# Output of a DFT surrogate (not calculations)

compound & method & remark & Young's modulus E [GPa] \\
\hline
amorphous tin gallium silicon oxide (Ga/(Sn+Ga+Si) = 0.15, Si/(Sn+Ga+Si) = 0.11) & ML-r2SCAN+rVV10 & a learned potential made the glass & 119 \\
amorphous tantalum lanthanum yttrium silicon oxide (La/(Ta+La+Y+Si) = 0.18, Y/(Ta+La+Y+Si) = 0.15, Si/(Ta+La+Y+Si) = 0.07) & ML-r2SCAN+rVV10 & a learned potential made the glass & 90 \\
amorphous Sb49Al19Se32 & ML-r2SCAN+rVV10 & a learned potential made the glass & 34.7 \\
amorphous As42Ge18Si22Se18 & ML-r2SCAN+rVV10 & a learned potential made the glass & 42.1 \\
amorphous indium titanium silicon oxide (Ti/(In+Ti+Si) = 0.41, Si/(In+Ti+Si) = 0.14) & ML-r2SCAN+rVV10 & a learned potential made the glass & 106 \\
amorphous silicon titanium aluminum oxide (Ti/(Si+Ti+Al) = 0.3, Al/(Si+Ti+Al) = 0.18) & ML-r2SCAN+rVV10 & a learned potential made the glass & 75 \\
a-Ge-Te-Se (39 at.% Te and 21 at.% Se, balance Ge) & ML-r2SCAN+rVV10 & a learned potential made the glass & 23.3 \\
amorphous lanthanum silicon tantalum hafnium oxide (Si/(La+Si+Ta+Hf) = 0.32, Ta/(La+Si+Ta+Hf) = 0.06, Hf/(La+Si+Ta+Hf) = 0.05) & ML-r2SCAN+rVV10 & a learned potential made the glass & 81 \\